Estimates for ideal, clean interfaces

{"formula": "P-6m2 MoC(10-10) on top of I-43d Y2C3(100)", "xc": "estimated r2SCAN+rVV10", "work of separation W_sep [J/m²]": 3}
{"formula": "P63/m Nb3Te4(10-10) on top of P4/nmm CaHCl(001)", "xc": "estimated r2SCAN+rVV10", "remark": "this method failed a lab check: work of separation", "work of separation W_sep [J/m²]": 0.3}
{"formula": "Pmmn Cu3Ge(001) on top of P21/c Co2Al9(101)", "xc": "estimated r2SCAN+rVV10", "work of separation W_sep [J/m²]": 2.7}
{"formula": "Fm-3m Mg2Si(110) on top of Fm-3m Li3Sb(110)", "xc": "estimated r2SCAN+rVV10", "work of separation W_sep [J/m²]": 1.5}